The following values are all machine-learning estimates of the named functional's results, rather than calculations or measurements. Some random noise has been added.

Surrogate r2SCAN meta-GGA | the H_i defect at the Tl/SiGe(100) interface (remark: an idealized interface) | minimum segregation energy (interface minus semiconductor interior, at the most favourable site) | about -1.0 eV
At the surrogate r2SCAN meta-GGA level, the interfacial segregation energy for Te occupying one Si site sitting between the Mo film and the Si(111) surface (remark: an idealized interface) is -2.1 eV.
The surrogate r2SCAN meta-GGA functional places the interfacial dopant segregation energy for a single B atom replacing Si placed at the NbGe2-on-Si(110) interface (remark: an idealized interface) at -0.5 eV.
The interfacial segregation energy (energy at the preferred interface site, taking the semiconductor interior as zero) for a single S atom replacing Si at the buried interface of CoSi2-covered SiGe(100) (remark: an idealized interface), according to surrogate r2SCAN meta-GGA, is -2.2 eV.
Applied to Ga on Si(100) with the As-on-Si substitution at the interface (remark: an idealized interface), surrogate r2SCAN meta-GGA gives the best-site segregation energy (interface minus semiconductor interior) as -1.32 eV.
Method: surrogate r2SCAN meta-GGA; property: bulk-to-interface segregation energy; structure: Cu at an interstitial site placed at the WSi2-on-SiGe(100) interface (remark: an idealized interface); value: -1.7 eV.
The surrogate r2SCAN meta-GGA value of the interfacial segregation energy (energy at the preferred interface site, taking the semiconductor interior as zero) for Sn occupying one Si site located at the Si(110)/NbGe2 (CrSi2 type) boundary (remark: an idealized interface) is -0.4 eV.
System: interstitial C at the Si(111) face beneath a layer of Cr3Ga (remark: an idealized interface); functional: surrogate r2SCAN meta-GGA; minimum segregation energy (interface minus semiconductor interior, at the most favourable site): -2.04 eV.
